Machine-learning estimates, not calculations

{"formula": "α-Al2O3", "case": "single Be atom replacing Al in the first coordination shell of Ti at a site normally held by Al", "xc": "estimated HSE06", "remark": "shallow levels aren't counted", "0/-1 charge-state transition energy above the VBM [eV]": 4.63}